Approximate values from a learned model for known or invented materials

Task: estimate the ML-r²SCAN result for the (110) surface of Ba7Mo4O19 (space group C2/m).
Answer: IP 4.70 eV

Task: estimate the ML-r²SCAN result for the (110) surface of Li3AlO3 (space group C2221).
Answer: IP 5.02 eV

Q: What does ML-r²SCAN+U give for the (105) tetragonal CaCu₄Mn₂O₈ surface (space group I4/mmm)?
A: The IP is 5.20 eV.

Task: estimate the ML-r²SCAN result for the (22-1) surface of InTa3O9 (space group C2/c).
Answer: IP 7.39 eV

Q: What does ML-r²SCAN+U+rVV10 give for the (113) monoclinic CdMn₉O₁₀ surface (space group C2/m)?
A: The IP is 4.08 eV.

Q: What does ML-r²SCAN+U+rVV10 give for the (110) triclinic Ga₅O₅C surface (space group P1̄)?
A: The IP is 6.02 eV.

Task: estimate the ML-r²SCAN result for the (0001) rhombohedral AcAuO₂ surface (space group R3̄m).
Answer: IP 4.63 eV

Q: What does ML-r²SCAN give for the (010) surface of Ca3TeS2 (space group Cc)?
A: The IP is 5.13 eV.

Q: What does ML-r²SCAN+rVV10 give for the (011) triclinic CuC₃H₆S₃I surface (space group P1̄)?
A: The IP is 4.85 eV.

Task: estimate the ML-r²SCAN result for the (001) surface of Y4CoMn3O12 (space group P-1).
Answer: IP 4.35 eV

Q: What does ML-r²SCAN give for the (032̄) triclinic Rb₆PbCdSc₄S₁₂ surface (space group P1̄)?
A: The IP is 4.59 eV.

Q: What does ML-r²SCAN give for the (001) surface of ZnSeO3 (space group Pnma)?
A: The IP is 6.79 eV.

Q: What does ML-r²SCAN+U give for the (001) monoclinic BaCaWF₇ surface (space group P2₁/c)?
A: The IP is 4.59 eV.

Task: estimate the ML-r²SCAN result for the (001) tetragonal CaTiN₂ surface (space group P4/nmm).
Answer: IP 3.17 eV

Task: estimate the ML-r²SCAN+rVV10 result for the (112) surface of Lu3RhO6 (space group P21/c).
Answer: IP 5.01 eV

Q: What does ML-r²SCAN+rVV10 give for the (100) tetragonal HgGa₂Se₄ surface (space group I4̄)?
A: The IP is 6.04 eV.

Task: estimate the ML-r²SCAN+D4 result for the (041) surface of Pd3V2S8 (space group Pbam).
Answer: IP 5.79 eV

Q: What does ML-r²SCAN+rVV10 give for the (010) orthorhombic Cd₂HgSnSe₄ surface (space group Pmn2₁)?
A: The IP is 5.47 eV.

Task: estimate the ML-r²SCAN result for the (010) surface of Mg2CdSe3 (space group Cc).
Answer: IP 6.43 eV

Task: estimate the ML-r²SCAN+rVV10 result for the (103) tetragonal HfZr₂O₆ surface (space group I4₁/amd).
Answer: IP 7.09 eV

Task: estimate the ML-r²SCAN+rVV10 result for the (11-20) surface of K3AsSe3 (space group R3m).
Answer: IP 3.73 eV

Q: What does ML-r²SCAN+rVV10 give for the (102) tetragonal ordered CdTe₀.₇₅S₀.₂₅ surface (space group I4̄2m)?
A: The IP is 5.71 eV.

Q: What does ML-r²SCAN give for the (10-1) surface of KW2SbO8 (space group P1)?
A: The IP is 6.72 eV.

Task: estimate the ML-r²SCAN result for the (0001) trigonal BaTiTeO₆ surface (space group P312).
Answer: IP 4.58 eV